crystal & symmetry & method & remark & result \\
\hline
Al0.625Ga0.375As0.875P0.125/In0.9375Al0.0625As on GaAs(001) & - & ML-HSE06 + SOC & this method failed a lab check & valence-band edge of the first layer above that of the second layer -0.66 eV \\
Ge8Cd3TiTe12 & No. 26 & ML-HSE & - & predicted band gap 0.89 eV \\
amorphous Zr17.9La13.4P6O47.1N15.7 & - & ML-r2SCAN+rVV10 & a learned potential made the glass & elastic modulus 101 GPa \\
Zr2Co2Ni & No. 71 & ML-r²SCAN & - & plasma frequency 3.31 eV \\
amorphous Mo37Si32La19Sn12 oxide & - & ML-r2SCAN with HSE06's shift & a learned potential made the glass; this method failed a lab check & predicted Eg (Tauc) 4.21 eV \\
AlAs3S5Cl4 & No. 11 & ML-r2SCAN+rVV10 & - & effective mass of electrons 2.8 mₑ \\
P63/mmc PdTe(10-10) on P21/m ZrSe3(001) & - & ML-r2SCAN+rVV10 & this method failed a lab check & ideal work of separation 0.28 J/m^2 \\
GaCu6S & No. 123 & ML-r²SCAN & - & plasma frequency 5.20 eV \\